Crystal, Space group, Case, Functional, E_f [eV]
hexagonal WC, P-6m2, "neutral vacant tungsten site (Va_W), W-rich", ML-r2SCAN, 6.5